Estimated by a model fitted to DFT

At the ML-predicted r2SCAN+rVV10 level, a film of Os(0001) on Y2Si2O7(110) (thortveitite structure) (remark: this method failed a lab check: a work of adhesion's change between two substrates) shows a W_sep of 1.05 J/m2. According to ML-predicted r2SCAN+rVV10, a film of Ca(001) on MoB2(10−14) (rhombohedral MoB2 structure) (remark: this method has passed no lab check, and failed one on pairs that react) has a W_sep of 2.33 J/m2. According to ML-predicted r2SCAN+rVV10, tetragonal BaCu2O2(001) with a L10 NbIr(101) overlayer (remark: this method failed a lab check: work of separation) has a W_sep of 2.32 J/m2. According to ML-predicted r2SCAN+rVV10, a film of Ca(001) on IrO2(110) (rutile structure) (remark: this method has passed no lab check, and failed one on pairs that react) has a W_sep of 3.9 J/m2. According to ML-predicted r2SCAN+rVV10, cubic AlP(100) with a rhombohedral CaCN2(01-12) overlayer has a W_sep of 1.07 J/m2. At the ML-predicted r2SCAN+rVV10 level, cubic K2Se(111) with a rhombohedral Bi(0001) overlayer (remark: this method failed a lab check: work of separation) shows a W_sep of 0.24 J/m2. According to ML-predicted r2SCAN+rVV10, C15 LuIr2(100) with a cubic FeRh(100) overlayer has a W_sep of 4.54 J/m2. According to ML-predicted r2SCAN+rVV10, Fm-3m Cu(110) on Fm-3m NbN(100) has a W_sep of 1.99 J/m2.